Estimates, from a fitted model

# ML-estimated fundamental gap [electronvolts]
K$_{14}$Cr$_4$S$_{13}$ (P2$_1$/c, no. 14) is 1.8
LiPb$_2$BiO$_6$ is 2.1
EuAl1.88In0.12Se4 is 2.6
Er3Fe5O12 is 1.9
HoOBr$_{0.75}$I$_{0.25}$ is 5.0
Mg$_7$Mn$_2$Fe$_6$O$_{18}$ is 1.8
CsGdCdS$_3$ is 3.5
Rb$_4$InSbBr$_{12}$ is 2.3
LiAsN$_2$ is 4.3
Pr$_2$C$_3$Br$_4$O$_3$ is 4.2
In$_{0.23}$Ga$_{0.77}$P is 2.2
TiPtO$_3$ (R$\bar{3}$, no. 148) is 1.6
CuIr$_2$Se$_{0.5}$S$_{3.5}$ is 0.36
Fe2Si3 is 0.57
LiCuSiSe3 is 2.5
Ca$_2$CeTaO$_6$ is 2.5
YPSe$_2$S$_2$ is 2.5
La4PdSe4O12 is 2.5
RbEu$_2$TaO$_6$ is 3.6
YBiSeO$_5$ is 3.5
Zn(SbS$_2$)$_2$ is 1.8
Ca$_2$ZnP$_2$ is 1.8
Ca4Cr4SiO12 is 2.7
PdCuO2 is 1.2
Sr$_3$Te(SbSe$_4$)$_2$ is 1.2
SrNaAs3O9 is 4.8
Ti$_{0.98}$Hf$_{0.02}$CoSb is 1.0
Cs$_2$Hg$_{0.96}$F$_{0.04}$Se$_2$H$_4$O$_2$ is 2.4
LiSiB14 is 2.3
ZnNi$_2$S$_3$ is 0.9
LiInI$_{3.3}$N$_{0.7}$O$_{12}$ is 3.9
La$_{1.96}$Sm$_{0.04}$WO$_6$ is 3.8